These calculated values have been blurred a little, so none is exact

[approximate HSE06] monoclinic ZrO2, Al occupying one Zr site and Mg substituting for Zr side by side (remark: the host may rearrange around Al_Zr–Mg_Zr(0)): energy lowering upon pairing, Al_Zr(0) + Mg_Zr(0) → Al_Zr–Mg_Zr(0) = 1.53 eV
[approximate HSE06] SiGe, ordered as zinc blende (the real alloy is random), vacancy on the germanium site (remark: v_Ge(-2) can rearrange into a lower defect; v_Ge(-3) can rearrange into a lower defect): transition level above valence band (-2/-3) = 1.03 eV
[approximate HSE06] wurtzite GaN, Mn_Ga-V_N pair: binding energy (positive if they attract) (Mn_Ga(-1) + v_N(+1) → Mn_Ga–v_N(0)) = 0.9 eV
[approximate HSE06] rhombohedral YOF, interstitial Ag atom, q = +1: migration energy (in all three dimensions) = 2.42 eV
[approximate HSE06] HfZrO4 (space group Pc), complex of Ga in place of one Hf atom and a vacant O site, an ordered alloy: neutral-state association energy = 4.01 eV
[approximate HSE06] zinc-blende GaP, nearest-neighbor pair of a missing Ga atom and a S_P substitution (remark: v_Ga can rearrange into a lower defect): equilibrium binding energy at the conduction band's bottom = 1.81 eV
[approximate HSE06] BN (space group F-43m), substitutional S on the N site immediately neighbouring one O atom in place of a host N atom: binding energy (positive if they attract) (O_N(+1) + S_N(+1) → O_N–S_N(+2)) = -0.85 eV
[approximate HSE06] HfSiO4 (space group I41/amd), missing silicon atom (remark: v_Si(0) can rearrange into a lower defect; v_Si can rearrange into a lower defect): 0/-1 thermodynamic level below the CBM = 5 eV
[approximate HSE06] diamond-cubic Ge (space group Fd-3m), As occupying one Ge site adjacent to an empty Ge lattice site: energy of the -2/-3 transition above the valence band top = 0.06 eV
[approximate HSE06] sapphire (Al2O3), C_O-Mg_Al complex (remark: the host may rearrange around C_O–Mg_Al(+3); C_O(+4) may not be converged): binding energy of the +3 complex = 1.84 eV
[approximate HSE06] zinc-blende ZnSe, N_Se-H_i pair: binding energy at E_F = the valence band's top = 1.89 eV
[approximate HSE06] α-quartz SiO2, 1NN complex of one S atom in place of a host O atom with a single S atom replacing O: charge-neutral pair binding energy = -0.33 eV
[approximate r2SCAN] GeO2 (space group P3121), N_O–V_O pair carrying total charge -1, α-quartz (remark: At the highest saddle the closed shell isn't the lowest electronic state): migration energy (in all three dimensions) = 3.23 eV
[approximate HSE06] InGaZnO4 (space group P2/m), complex of a single Si atom replacing Ga and the V_In defect at nearest-neighbour separation, an ordered alloy (remark: Si_Ga–v_In can rearrange into a lower defect): -1/-2 ionization level above the VBM = 1.49 eV
[approximate r2SCAN] CaF2 (space group Fm-3m), bromine migration by the interstitial mechanism, fluorite-type, charge +1: kinetic barrier to long-range diffusion (in all three dimensions) = 1 eV
[approximate HSE06] diamond cubic Si, S on Si's site next to interstitial F: energy lowering upon pairing, S_Si(0) + F_i(+1) → S_Si–F_i(+1) = 1.77 eV
[approximate HSE06] wurtzite AlN, gallium replacing an aluminum atom next to a N_i interstitial: CBM-referenced depth of ε(+3/+2) = 5.39 eV
[approximate HSE06] monoclinic HfO2, Lu_Hf-Sc_Hf complex: 0/-2 level relative to the VBM = 1.25 eV
[approximate HSE06] cubic In2O3, Mg-on-In substitution and interstitial F on neighbouring sites (remark: Mg_In–F_i(0) can rearrange into a lower defect; Mg_In–F_i can rearrange into a lower defect; F_i can rearrange into a lower defect): complex binding energy for total charge 0 = 0.34 eV
[approximate HSE06] zinc-blende ZnS, H interstitial as a nearest neighbour of interstitial H: binding energy (positive if they attract) (between neutral defects) = 3.67 eV
[approximate HSE06] rutile SnO2, Ga on Sn's site next to Sb on Sn's site: pair binding energy (Ga_Sn(+1) + Sb_Sn(+1) → Ga_Sn–Sb_Sn(+2)) = 0 eV
[approximate HSE06] cubic Y2O3 (space group Ia-3), Al in place of one Y atom next to a Ge atom occupying an Y site: binding energy (attraction positive) for Al_Y(0) + Ge_Y(+1) → Al_Y–Ge_Y(+1) = 0.43 eV
[approximate HSE06] 4H-SiC (space group P63mc), one Ga atom in place of a host Si atom adjacent to B substituting for Si: binding energy, neutral complex from neutral partners = -0.03 eV
[approximate HSE06] ZnO (space group P63mc), diffusing Ta interstitials [+3], wurtzite (remark: In r2SCAN a form with the displaced host atom further from the guest, or the host further rearranged, lies up to 0.6 eV below the lowest compact form; In r2SCAN, at the highest saddle, a mostly filled level lies 0.18 eV above the host's conduction edge, so with that method's gap the defect may not hold this charge there): migration barrier (within the (0 0 1) plane) = 1.4 eV